ML-DFT (r2SCAN) gives Cs₃Ti₅ (P6₃/mcm) a bulk modulus of 17.9 GPa.